Machine-learning estimates, not calculations

{"formula": "wurtzite AlN", "sg": "P63mc", "case": "Be_Al-Na_i pair", "xc": "estimated HSE06", "remark": "shallow levels aren't counted", "distance of the +1/0 level below the conduction band [eV]": 5.22}